Machine-learning estimates, not calculations

Crystal & Theory & Remark & Work of separation [J/m²] \\
\hline
Ir(111) on C(001) (diamond structure) & ML-estimated r2SCAN+rVV10 & this method failed its lab check & 3.72 \\
P4₂/mnm MgH₂ (100)/R3̄m RbLaS₂ (101̄4) stack & ML-estimated r2SCAN+rVV10 & - & 0.59 \\
P6/mmm NdGa2(10-11) on R-3m SrSn2As2(0001) & ML-estimated r2SCAN+rVV10 & - & 1.03 \\
I4/mcm Ta₂Si (101)/Fm3̄m Yb (111) stack & ML-estimated r2SCAN+rVV10 & - & 2.31 \\
Fm3̄m PaAs (100)/Fd3̄m HfW₂ (100) stack & ML-estimated r2SCAN+rVV10 & - & 3.14 \\
I4/m Hf₅Te₄ (110)/P2₁3 FeSi (110) stack & ML-estimated r2SCAN+rVV10 & this method failed a lab check: work of separation & 1.81 \\
Fd3̄m LiZn (111)/P3̄1m InSiTe₃ (0001) stack & ML-estimated r2SCAN+rVV10 & this method failed a lab check: work of separation & 1.07 \\
P4mm PbTiO3(100) on Fm-3m Cs2TeCl6(110) & ML-estimated r2SCAN+rVV10 & - & 0.31 \\
R3̄m RbLuO₂ (0001)/Pnma Na₂S₅ (110) stack & ML-estimated r2SCAN+rVV10 & - & 0.42 \\
Fd-3m SrPd2(110) on Fd-3m ZnAl2O4(110) & ML-estimated r2SCAN+rVV10 & this method failed a lab check: work of separation & 1.88 \\
P6₃/mmc Mg (0001)/Cmcm VB (010) stack & ML-estimated r2SCAN+rVV10 & - & 2.73 \\
Pnma IrSi (101)/Fm3̄m Al (111) stack & ML-estimated r2SCAN+rVV10 & - & 2.71 \\
P21/m MoTe2(001) on Fd-3m C(100) & ML-estimated r2SCAN+rVV10 & this method failed a lab check: work of separation & 0.92 \\
Pm3̄m PrHg (111)/P3₂21 SiO₂ (101̄0) stack & ML-estimated r2SCAN+rVV10 & this method failed a lab check: work of separation & 2.95 \\
Pm3̄m LiTl (110)/Pmn2₁ AgCd₂GaS₄ (100) stack & ML-estimated r2SCAN+rVV10 & this method failed a lab check: work of separation & 1 \\
Imm2 Cu₂SnTe₃ (010)/Fm3̄m TiC (100) stack & ML-estimated r2SCAN+rVV10 & - & 1.06 \\
Fd3̄m SrPd₂ (111)/Pbcm PbO (100) stack & ML-estimated r2SCAN+rVV10 & this method failed a lab check: work of separation & 0.88 \\
P4̄m2 InGaP₂ (001) [zincblende (100)]/I4̄2m Cu₂HgGeS₄ (001) stack & ML-estimated r2SCAN+rVV10 & - & 1.25 \\
P4/mbm Nb₃B₂ (110)/Fm3̄m Cu (111) stack & ML-estimated r2SCAN+rVV10 & - & 3.64 \\
Fm3̄m TiC (100)/Pbcm CaNb₂O₄ (100) stack & ML-estimated r2SCAN+rVV10 & this method failed a lab check: work of separation & 1.63 \\
Fd3̄m HfW₂ (100)/P4̄m2 Si₃Ge (112) [diamond structure (110)] stack & ML-estimated r2SCAN+rVV10 & this method failed a lab check: work of separation & 4.59 \\
C2/m Ca3V2O8(100) on P-3m1 Tm2O2S(01-11) & ML-estimated r2SCAN+rVV10 & - & 0.95 \\
Fm3̄m Cs₂PtCl₆ (100)/Pnna GeAsSe (001) stack & ML-estimated r2SCAN+rVV10 & - & 0.16 \\
C2/m TaTe₂ (201̄)/P6₃/mmc Sm (0001) stack & ML-estimated r2SCAN+rVV10 & - & 1.97 \\
P4₂/mnm TiO₂ (100)/R3̄m RbPrSe₂ (101̄4) stack & ML-estimated r2SCAN+rVV10 & - & 0.73 \\
Pm3̄m YPd₃ (110)/Pn3̄m Cu₂O (110) stack & ML-estimated r2SCAN+rVV10 & this method failed a lab check: work of separation & 2.92 \\
Fm3̄m Al (100)/Pm3̄m PrHg (111) stack & ML-estimated r2SCAN+rVV10 & - & 1.91 \\
P6₃/mmc Tl (101̄1)/P3̄m1 Ag₂F (011̄1) stack & ML-estimated r2SCAN+rVV10 & - & 1.12 \\
Pm3̄m PrCd (100)/I4/mmm Sr₄P₂O (001) stack & ML-estimated r2SCAN+rVV10 & this method failed a lab check: work of separation & 1.07 \\
P63mc MoN(10-11) on R-3m SnSb2Te4(0001) & ML-estimated r2SCAN+rVV10 & this method failed a lab check: work of separation & 1.37 \\
Fm3̄m Pt (111)/Pnma SrRuO₃ (010) stack & ML-estimated r2SCAN+rVV10 & - & 2.24 \\
P6₃/mmc Zr (0001)/I4/mcm Ta₂Si (211) stack & ML-estimated r2SCAN+rVV10 & - & 4.09 \\